CaCN2 in R-3m, Si on N's site
functional: ML-r²SCAN with HSE06 band edges
remark: further charges may be stable
transition level above valence band (0/-1): 2.77 eV

Mg5ZnO6 in C2, Ni on Mg's site
functional: ML-r²SCAN with HSE06 band edges
remark: further charges may be stable
transition level above valence band (0/-1): 4.84 eV

hexagonal Al₄BeS₇ in P6̄2c, #190, oxygen-on-sulfur substitution (OS)
functional: ML-HSE06
remark: further charges may be stable
transition level above valence band (0/-1): 3.34 eV

monoclinic LiK₃Si₄ in P2₁/c, #14, arsenic-on-silicon substitution (AsSi)
functional: ML-DD-RSH-CAM
remark: further charges may be stable
transition level above valence band (0/-1): 1.80 eV

monoclinic Zn₂Sr₂As₃ in C2/m, #12, silicon-on-arsenic substitution (SiAs)
functional: ML-HSE06
remark: further charges may be stable
transition level above valence band (0/-1): 0.07 eV

AgCrS2 in P63mc, Sb on Cr's site
functional: ML-r²SCAN+rVV10 with HSE06 band edges
remark: further charges may be stable
transition level above valence band (0/-1): 1.64 eV

tetragonal silicon disulfide (SiS₂) in I4₁/acd, #142, indium-on-silicon substitution (InSi)
functional: ML-HSE06
remark: further charges may be stable
transition level above valence band (0/-1): 0.91 eV

SmOF in P4/nmm, Mg on Sm's site
functional: ML-DD-RSH-CAM
remark: further charges may be stable; 4f levels left out
transition level above valence band (0/-1): 2.15 eV